Compound; Symmetry; Theory; Static ε_r
CaV2O6; #2; ML-PBEsol+U; 13.1
Sr2HoNbO6; #225; ML-DFT-r2SCAN; 57.3